ML estimates (not simulated directly):

With ML-r²SCAN, we obtain for Ga1 Li1 Mn1 S3 in #8 (300 K) a wave-like tunneling share of κ<sub>L</sub> in percent of 0.8. With ML-r²SCAN, we obtain for Mn8Co5P5C in P3m1 a F<sub>vib</sub> including zero-point energy at 1000 K of -285 meV atom⁻¹. With ML-r²SCAN, we obtain for Fe1 Si6 V2 in #70 a reflectivity for light of wavelength 633 nm of 47.5 %. With ML-r²SCAN, we obtain for B4 Co1 Ge2 Ir2 Rh2 in #69 a DOS at the Fermi level (SOC included) of 0.283 per eV per atom. Calculations on Ag1 La2 Pd1 in #38 with ML-r²SCAN yield an interband ε<sub>2</sub> at 1.25 eV of 21.1. With ML-r2SCAN+U, we obtain for B1 Fe2 O12 Sr3 Ta2 in #1 a splitting between the top valence band and the next same-spin band of 1.413 eV. Calculations on Cu1 Mn1 Si2 Y1 in #119 with ML-r²SCAN yield an interband ε<sub>2</sub> at 2 eV of 16.8. Calculations on F6 N2 O2 in #14 with ML-r²SCAN yield a r2SCAN band gap without spin-orbit coupling of 5.86 eV. With ML-r2SCAN+U, we obtain for Np2 O7 Rb3 in #2 a max. atomic-sphere spin moment m<sub>s</sub> of 1.23 μB. Calculations on Al1 Ga1 Ti4 Y2 in #164 with ML-r²SCAN yield an interband ε<sub>2</sub> at 5 eV of 6.45. Calculations on hexagonal LaCu<sub>2</sub> (10-11) covered by orthorhombic Ti<sub>9</sub>Se<sub>2</sub> (010) with ML-r2SCAN+rVV10 yield a work function of the film minus that of the substrate of 0.82 eV. Calculations on triclinic HfZrO<sub>4</sub> (001) [baddeleyite (001)] covered by hexagonal WN (10-10) with ML-r2SCAN+rVV10 yield a shortest interatomic distance across the interface of 1.92 Å.